Rough figures, taken from calculations and perturbed at random.

The metastable E(6+/5+) - E_VBM for S on O's site in monoclinic HfO2 (P21/c) (remark: the host may rearrange around S_O(+6); S_O(+6) may not be converged), according to approximate DFT (r2SCAN), is about 0.53 eV.
Evaluating the metastable E(2+/+) - E_VBM for F on O's site next to interstitial H in monoclinic ZrO2 (P21/c) with approximate hybrid DFT (HSE06) gives 5.2 eV.
If you need the metastable E(-/2-) - E_VBM for a vacancy of O next to a vacancy of Ti in tetragonal SrTiO3 (I4/mcm) (remark: sensitive to the host's soft mode; the perfect host can distort, which the reference lacks), approximate DFT (r2SCAN) gives about -0.08 eV.
As for Cd on Ga's site next to P on N's site in wurtzite GaN (P63mc) (remark: Cd_Ga–P_N can rearrange into a lower defect), the metastable E(2+/+) - E_VBM with approximate hybrid DFT (HSE06) comes out at about 0.0 eV.
The approximate hybrid DFT (HSE06) number for the metastable E(+/0) - E_VBM of a Li dopant on a Ga site paired with a P dopant on a N site (LiGa–PN) in alpha-gallium(III) nitride (remark: Li_Ga–P_N can rearrange into a lower defect) is 0.92 eV.
According to approximate DFT (r2SCAN), the metastable E(3+/2+) - E_VBM for a C dopant on an O site paired with a S dopant on an O site (CO–SO) in monoclinic hafnia (#14) (remark: a level of C_O–S_O may be missing) equals 1.1 eV.
Going by approximate DFT (r2SCAN), the metastable E(-/2-) - E_VBM for Ti on Hf's site next to interstitial H in monoclinic HfO2 (P21/c) should be about 3.8 eV.
Note on a N dopant on an O site paired with a Ti dopant on a Zr site (NO–TiZr) in monoclinic zirconium dioxide (#14): metastable E(+/0) - E_VBM with approximate hybrid DFT (HSE06) is about 2.47 eV.
The predicted metastable E(3-/4-) - E_VBM for La on Hf's site next to P on Si's site in HfSiO4 (I41/amd) (remark: La_Hf–P_Si(-4) has rearranged away from the named sites; some electrons of La_Hf–P_Si(-4) may be the host's own; La_Hf–P_Si(-4) may not be converged), using approximate DFT (r2SCAN), is 5.8 eV.
With approximate hybrid DFT (HSE06), the metastable acceptor ionization energy (0/-) for a Cl dopant on a Te site (ClTe) in zinc telluride (#216) (remark: the host may rearrange around Cl_Te(-1)) is 1.60 eV.
Within approximate hybrid DFT (HSE06), the metastable E(5+/4+) - E_VBM for a C dopant on an O site paired with a Mg dopant on an Al site (CO–MgAl) in α-aluminum oxide (remark: C_O–Mg_Al(+5) may not be converged) comes to about 1.86 eV.
Note that the approximate DFT (r2SCAN) metastable E(2-/3-) - E_VBM for a P dopant on a Si site paired with a missing Si atom (PSi–VSi) in zircon-type hafnium orthosilicate (remark: P_Si–v_Si(-3) may not be converged; P_Si–v_Si can rearrange into a lower defect) is 1.74 eV.
Approximate hybrid DFT (HSE06) predicts the metastable E(2-/3-) - E_VBM for Sc on Hf's site next to Sr on Hf's site in monoclinic HfO2 (P21/c) to be 1.77 eV.
Density functional theory with approximate hybrid DFT (HSE06) puts the metastable E(+/0) - E_VBM for Ba on Hf's site next to N on O's site in monoclinic HfO2 (P21/c) (remark: Ba_Hf–N_O(0) has rearranged away from the named sites; the host may rearrange around Ba_Hf–N_O(0)) at 2.14 eV.
For a N dopant on an O site paired with an Y dopant on a Zr site (NO–YZr) in m-zirconium dioxide (remark: N_O–Y_Zr(+6) has rearranged away from the named sites; the host may rearrange around N_O–Y_Zr(+6); N_O–Y_Zr(+6) may not be converged), the metastable E(6+/5+) - E_VBM at the approximate hybrid DFT (HSE06) level of theory is 0.93 eV.
Evaluating the metastable E(+/0) - E_VBM for a C dopant on an O site paired with an Y dopant on a Hf site (CO–YHf) in monoclinic hafnia with approximate hybrid DFT (HSE06) gives 2.6 eV.
The short answer is that the approximate DFT (r2SCAN) metastable E(-/2-) - E_VBM for N on O's site next to a vacancy of La in rhombohedral LaAlO3 (R-3c) is 1.9 eV.
